NaSrCu2Ir2 in P-3m1 | ML-r2SCAN | bulk resistivity at room temperature: 12.9 μΩ-cm
Ba2SrZn in P4/mmm | ML-r2SCAN | plasma frequency ωp: 2.91 eV
Ba2Sr3Cu2 in C2/m | ML-r2SCAN | plasma frequency ωp: 2.09 eV
La7DySe2S14 in P213, at 300 K | ML-r²SCAN+rVV10 | κ_lat without phonon-isotope scattering: 1.01 W/(m K)
a-SiO2/SnO_x/a-HfO2 (3.6×10¹⁴ Sn atoms/cm² in the interlayer) | ML-r2SCAN (remark: a learned potential made the glass; this method failed a lab check; the HfO2 is largely crystalline) | Vt shift: -0.016 V
Pb4Hf3SeO13 in R3m | ML-r2SCAN | formation energy per atom: -2.31 eV per atom
film of ScGe on O-terminated diamond(001) | ML-r2SCAN | interfacial energy γ: -5.62 J m⁻²
melt-quenched amorphous B2O3-La2O3-Al2O3 (molar ratio 42:39:19) | ML-r²SCAN+rVV10 (remark: a learned potential made the glass) | E: 75 GPa